Machine-learning estimates, not calculations

ML-HSE06 run on As2GaIn (P-4m2, tetragonal), Hf_{i} diffusion, ordered zinc-blende, +2 charge state finished: migration barrier = 1.23 eV
ML-HSE06 run on C (Fd-3m, cubic), Zr–Be defect pair (Zr_{C}–Be_{C}) (remark: shallow levels aren't counted) finished: (+1/0) defect level above the top of the valence band = 0.86 eV
estimated r2SCAN run on HfO2 (P2_1/c, monoclinic), In_{i} diffusion, monoclinic, +1 charge state finished: migration barrier = 2.2 eV
ML-estimated HSE06 run on theta-Al2O3, Mg–B defect pair (Mg_{Al}–B_{Al}) (remark: shallow levels aren't counted) finished: (+1/0) defect level above the top of the valence band = 0.26 eV
ML-estimated HSE06 run on diamond cubic Si, Ni–S defect pair (Ni_{i}–S_{Si}) (remark: shallow levels aren't counted) finished: (+2/+1) defect level above the top of the valence band = 0.39 eV
estimated HSE06 run on MgO (Fm-3m, cubic), F–Te defect pair (F_{i}–Te_{O}) (remark: shallow levels aren't counted) finished: (+5/+3) defect level above the top of the valence band = 0.06 eV
ML-HSE06 run on wurtzite GaN (P63mc), Lu on Ga's site next to Sr on Ga's site (remark: shallow levels aren't counted) finished: (0/-1) defect level above the top of the valence band = 0.7 eV
surrogate HSE06 run on zinc blende GeSi, H–Sb defect pair (H_{i}–Sb_{Ge}), ordered alloy finished: complex binding energy for (Sb_{Ge}–H_{i})⁺² formed from Sb_{Ge}⁺¹ + H_{i}⁺¹ (energy cost of separating the pair) = -0.34 eV
surrogate HSE06 run on rhombohedral perovskite AlLaO3, C–vacancy defect pair (C_{i}–V_{La}) finished: complex binding energy for (V_{La}–C_{i})⁻⁴ formed from V_{La}⁻³ + C_{i}⁻¹ (energy cost of separating the pair) = 0.2 eV
surrogate HSE06 run on β-Si3N4 (P63/m), K on Si's site next to interstitial Fe finished: complex binding energy for (K_{Si}–Fe_{i})⁺² formed from K_{Si}⁺¹ + Fe_{i}⁺¹ (energy cost of separating the pair) = 1.96 eV
estimated HSE06 run on GeO2 (P3_121, trigonal), interstitial vanadium diffusion, α-quartz, +3 charge state finished: migration barrier = 0.89 eV
ML-predicted HSE06 run on low quartz (O2Si), Na–Mg defect pair (Na_{i}–Mg_{Si}) finished: complex binding energy for neutral defects (energy cost of separating the pair) = 6.93 eV